Approximate values from a learned model for known or invented materials.

Q: What does ML-DFT (r2SCAN) give for Sr4ZnC2Bi in P-6m2?
A: The estimated band gap is 0.00 eV.